| formula | space group | system | method | E_surf [J/m2] |
|---|---|---|---|---|
| Na2Ca2NdYF12 | P3 | (10-10) surface | ML-DFT (r2SCAN) | 0.74 |
| K3NaRu2O8 | No. 164 | (01-12) surface | ML-DFT (r2SCAN) | 0.32 |
| RaYAlGeO6 | P21/m | (010) surface | ML-DFT (r2SCAN) | 0.98 |
| AuBi | No. 123 | (110) surface | ML-r2SCAN+rVV10 | 0.57 |
| ZrTi2W2AlCo4 | No. 8 | (010) surface | ML-DFT (r2SCAN) | 2.59 |
| MgBe2CdSe4 | No. 121 | (001) surface | ML-r2SCAN+rVV10 | 0.73 |
| KAgSn3 | No. 107 | (110) surface | ML-r2SCAN+rVV10 | 0.58 |
| GeHf6N4 | No. 166 | (10-17) surface | ML-DFT-PBEsol | 1.85 |
| MnPd2Cu | No. 123 | (110) surface | ML-DFT (r2SCAN) | 1.74 |
| KSnAs | No. 62 | (001) surface | ML-r2SCAN+rVV10 | 0.30 |
| Ti3Al6Ge | No. 65 | (151) surface | ML-DFT-PBEsol | 1.60 |
| BiGa2O2 | No. 139 | (103) surface | ML-r2SCAN+rVV10 | 0.72 |
| Sc12FeBi2Se7 | No. 139 | (110) surface | ML-r2SCAN+rVV10 | 0.77 |
| Mg3BeTe4 | No. 121 | (110) surface | ML-r2SCAN+rVV10 | 0.48 |
| TiAs | No. 109 | (105) surface | ML-DFT (r2SCAN) | 1.41 |
| YMgZn | No. 194 | (10-10) surface | ML-DFT (r2SCAN) | 1.17 |
| NaAg4Fe5 | No. 123 | (100) surface | ML-DFT-PBEsol | 1.19 |
| ZnSn(BO3)2 | R-3 | (0001) surface | ML-r2SCAN+rVV10 | 1.21 |
| HoCuSi | No. 194 | (10-12) surface | ML-DFT (r2SCAN) | 1.41 |
| Ta2MnAl3 | No. 194 | (11-21) surface | ML-DFT (r2SCAN) | 2.23 |
| MgAuF5 | No. 2 | (10-3) surface | ML-DFT (r2SCAN) | 0.37 |
| Li2BiSbSe4 | P21/m | (10-1) surface | ML-r2SCAN+rVV10 | 0.35 |
| Ba2SrS3 | Fddd | (001) surface | ML-DFT (r2SCAN) | 0.45 |
| Pt2In | No. 139 | (301) surface | ML-DFT (r2SCAN) | 1.27 |